Predictions of a model fitted to DFT for known or invented materials.

CuGaSe2 [I-42d], Cu migration by the interstitial mechanism, charge: 1, path: the easiest by ML-r2SCAN on a learned potential's paths => activation energy for migration 0.08 eV